La2CrO2Se2 (space group P-1)
functional: ML-r2SCAN
remark: without LO-TO splitting
highest optical phonon frequency at Γ: 491 cm⁻¹

Hf2Sc4CrBi2 (space group P-6m2)
functional: ML-r2SCAN
remark: without LO-TO splitting
highest optical phonon frequency at Γ: 245 cm⁻¹

NaMn(MoCN)3·3H2O (space group P-3)
functional: ML-r²SCAN+rVV10
remark: without LO-TO splitting
highest optical phonon frequency at Γ: 3357 cm⁻¹

Gd3Mg4ScO20 (space group P-1)
functional: ML-r2SCAN
remark: without LO-TO splitting
highest optical phonon frequency at Γ: 1053 cm⁻¹

Zn10B9Pt6O40 (space group C2/m)
functional: ML-r²SCAN+U
remark: without LO-TO splitting
highest optical phonon frequency at Γ: 1148 cm⁻¹

CaSrTi2O6 (space group I4mm)
functional: ML-HSE06
remark: without LO-TO splitting
highest optical phonon frequency at Γ: 852 cm⁻¹

ZrMnGe (space group Pnma)
functional: ML-r2SCAN
remark: without LO-TO splitting
highest optical phonon frequency at Γ: 276 cm⁻¹

GaVO3 (space group P6_3/mmc)
functional: ML-r²SCAN+U
remark: without LO-TO splitting
highest optical phonon frequency at Γ: 734 cm⁻¹

Na4Ca2SiP4 (space group Cc)
functional: ML-r2SCAN
remark: without LO-TO splitting
highest optical phonon frequency at Γ: 461 cm⁻¹

Li4Be6Ga3P4N15 (space group Pca21)
functional: ML-r2SCAN
remark: without LO-TO splitting
highest optical phonon frequency at Γ: 1093 cm⁻¹

CsGe4S3O2 (space group Cc)
functional: ML-HSEsol
remark: without LO-TO splitting
highest optical phonon frequency at Γ: 727 cm⁻¹

Pu2Zn6Se4Cl9F3 (space group P2_1)
functional: ML-r²SCAN+rVV10
remark: without LO-TO splitting
highest optical phonon frequency at Γ: 423 cm⁻¹

Sr2MnTePtO8 (space group P2/m)
functional: ML-r2SCAN
remark: without LO-TO splitting
highest optical phonon frequency at Γ: 709 cm⁻¹

CuInSb4Se8 (space group F-43m)
functional: ML-r²SCAN+U
remark: without LO-TO splitting
highest optical phonon frequency at Γ: 211 cm⁻¹

AgCr2As2S4 (space group P3m1)
functional: ML-r2SCAN
remark: without LO-TO splitting
highest optical phonon frequency at Γ: 373 cm⁻¹

Nd3Sb5S9O3 (space group I-43m)
functional: ML-r2SCAN
remark: without LO-TO splitting
highest optical phonon frequency at Γ: 489 cm⁻¹

RaBi2PdO6 (space group R3)
functional: ML-r2SCAN
remark: without LO-TO splitting
highest optical phonon frequency at Γ: 582 cm⁻¹

KLiMnSe2 (space group I-4m2)
functional: ML-r2SCAN
remark: without LO-TO splitting
highest optical phonon frequency at Γ: 360 cm⁻¹

C14H8BaF4N4O4 (space group P-1)
functional: ML-r²SCAN+rVV10
remark: without LO-TO splitting
highest optical phonon frequency at Γ: 3355 cm⁻¹

PKU-5 (Al4B6O15)
functional: ML-r²SCAN0
remark: without LO-TO splitting
highest optical phonon frequency at Γ: 1522 cm⁻¹

Mg2SnTe4 (space group I-42m)
functional: ML-r²SCAN+rVV10
remark: without LO-TO splitting
highest optical phonon frequency at Γ: 262 cm⁻¹

MgZnRh4O8 (space group Fd-3m)
functional: ML-r2SCAN
remark: without LO-TO splitting
highest optical phonon frequency at Γ: 636 cm⁻¹

K3Nd2YSi2S10 (space group P-1)
functional: ML-r²SCAN+rVV10
remark: without LO-TO splitting
highest optical phonon frequency at Γ: 572 cm⁻¹

Zr2MnCuBi2O2 (space group P-4m2)
functional: ML-r2SCAN
remark: without LO-TO splitting
highest optical phonon frequency at Γ: 424 cm⁻¹

Na3AlTe3 (space group Cmce)
functional: ML-r²SCAN+rVV10
remark: without LO-TO splitting
highest optical phonon frequency at Γ: 344 cm⁻¹

SrTi2O4 (space group Cmcm)
functional: ML-r²SCAN+U
remark: without LO-TO splitting
highest optical phonon frequency at Γ: 658 cm⁻¹

Pd2RhGe (space group P1)
functional: ML-r2SCAN
remark: without LO-TO splitting
highest optical phonon frequency at Γ: 250 cm⁻¹

RbUWO6 (space group Imma)
functional: ML-HSE06
remark: without LO-TO splitting
highest optical phonon frequency at Γ: 933 cm⁻¹

Sm6TiTe17 (space group Fm-3m)
functional: ML-r²SCAN+rVV10
remark: without LO-TO splitting
highest optical phonon frequency at Γ: 190 cm⁻¹

copper(II) orthovanadate (Cu3V2O8) (space group R-3m)
functional: ML-r²SCANh
remark: without LO-TO splitting
highest optical phonon frequency at Γ: 920 cm⁻¹

bismuth(III) selenite (Bi2(SeO3)3) (space group P2_1/c)
functional: ML-r2SCAN
remark: without LO-TO splitting
highest optical phonon frequency at Γ: 831 cm⁻¹

ZnMn3O10 (space group P-1)
functional: ML-r²SCAN+U+rVV10
remark: without LO-TO splitting
highest optical phonon frequency at Γ: 1264 cm⁻¹